NaLiGa2Sb2H10 (P-1) by ML-DFT (r2SCAN) => electron Fröhlich coupling constant 1.97
Be4S7O21F8 (P-1) by ML-r²SCAN+rVV10 and r²SCAN => electron Fröhlich coupling constant 2.59